Machine-learning estimates, not calculations

compound & space group & system & method & remark & result \\
\hline
wurtzite GaN & - & Y substituting for Ga next to Zn substituting for Ga & ML-HSE06 & - & stabilization energy of the pair in Y_Ga(0) + Zn_Ga(-1) → Y_Ga–Zn_Ga(-1) 0.05 eV \\
HfO2 & Pca21 & single Mn interstitial as a nearest neighbour of a single O vacancy & estimated HSE06 & shallow levels aren't counted & E(+6/+5) − E_VBM 1.14 eV \\
4H-SiC & - & first-neighbour pair formed by S occupying one C site and a single S atom replacing C & estimated HSE06 & shallow levels aren't counted & energy of the +4/+2 transition above the valence band top 1.51 eV \\
β-Ga2O3 & - & substitutional Sc on the Ga site as a nearest neighbour of Zr substituting for Ga & estimated HSE06 & - & reaction energy gain for Sc_Ga(0) + Zr_Ga(+1) → Sc_Ga–Zr_Ga(+1) 0.08 eV \\
alpha-Al2O3 & - & one Mo atom in place of a host Al atom immediately neighbouring the Be_Al substitutional defect & ML-predicted HSE06 & shallow levels aren't counted & transition level above valence band (-2/-3) 8.01 eV \\